Estimated by a model fitted to DFT

## TaN (112̄0) (P6̄m2) grown on monoclinic Ta₆S (001)
surrogate r²SCAN+rVV10 results
work of separation: 4.7 J/m²

## Pm-3m ScAl3(100) on P63/mcm Zr5Ge3(10-10)
surrogate r²SCAN+rVV10 results
work of separation: 3.12 J/m²

## P42/mnm SnO2(110) on F-43m AgI(100)
surrogate r²SCAN+rVV10 results
work of separation: 0.85 J/m²

## Pm-3m Cu3Au(111) on P6/mmm ZrB2(10-11)
surrogate r²SCAN+rVV10 results
work of separation: 3.17 J/m²

## rhombohedral PdCoO₂ (0001) grown on cubic PrB₆ (111)
surrogate r²SCAN+rVV10 results
work of separation: 4.21 J/m²

## hexagonal Hf (0001) grown on tetragonal Zr₂Si (101)
surrogate r²SCAN+rVV10 results
work of separation: 3.33 J/m²

## cubic Ag (100) grown on hexagonal TaGe₂ (101̄0)
surrogate r²SCAN+rVV10 results
work of separation: 2.01 J/m²

## Pm-3m KMgF3(100) on F-43m AlP(100)
surrogate r²SCAN+rVV10 results
work of separation: 0.99 J/m²

## cubic ScB₁₂ (111) grown on cubic NaI (100)
surrogate r²SCAN+rVV10 results
remark: this method failed a lab check: work of separation
work of separation: 0.38 J/m²

## trigonal Ta₂C (0001) grown on tetragonal BaSe₃ (100)
surrogate r²SCAN+rVV10 results
remark: this method failed a lab check: work of separation
work of separation: 3.81 J/m²

## cubic Pt (110) grown on monoclinic TiO (001)
surrogate r²SCAN+rVV10 results
work of separation: 4.39 J/m²

## hexagonal LiO (101̄2) grown on cubic NaBr (100)
surrogate r²SCAN+rVV10 results
work of separation: 0.64 J/m²

## tetragonal CuAl₂ (101) grown on tetragonal K₂HgO₂ (001)
surrogate r²SCAN+rVV10 results
remark: this method failed a lab check: work of separation
work of separation: 0.56 J/m²

## orthorhombic Ti₆Ge₅ (010) grown on orthorhombic Nb₂B₃ (010)
surrogate r²SCAN+rVV10 results
work of separation: 3.96 J/m²

## R-3 Pd20Te7(01-12) on P63mc ZnS(10-10) [4H polytype]
surrogate r²SCAN+rVV10 results
remark: this method failed a lab check: work of separation
work of separation: 1.11 J/m²

## orthorhombic CrB₄ (100) grown on tetragonal BaTe₂ (101)
surrogate r²SCAN+rVV10 results
remark: this method failed a lab check: work of separation
work of separation: 2.33 J/m²

## hexagonal NiSb (101̄0) grown on monoclinic GdTaO₄ (010)
surrogate r²SCAN+rVV10 results
remark: this method failed a lab check: work of separation
work of separation: 0.32 J/m²

## orthorhombic NiB (111) grown on monoclinic ZrTe₃ (001)
surrogate r²SCAN+rVV10 results
work of separation: 0.7 J/m²

## cubic Au (111) grown on cubic LaZn (111)
surrogate r²SCAN+rVV10 results
work of separation: 2.71 J/m²

## tetragonal NbPd₃ (001) grown on cubic Cs (100)
surrogate r²SCAN+rVV10 results
work of separation: 1.31 J/m²

## tetragonal Nb₃Si (100) grown on W (100) (Im3̄m)
surrogate r²SCAN+rVV10 results
work of separation: 5.54 J/m²

## P4/nmm ZrSiS(001) on Pnma Ni2Si(101)
surrogate r²SCAN+rVV10 results
work of separation: 1.42 J/m²

## hexagonal Zr₅Al₃C (101̄0) grown on cubic HoRh (110)
surrogate r²SCAN+rVV10 results
work of separation: 3.06 J/m²

## P63/mmc ZrNi3(0001) on R-3m CdCN2(01-12)
surrogate r²SCAN+rVV10 results
remark: this method failed a lab check: work of separation
work of separation: 1.47 J/m²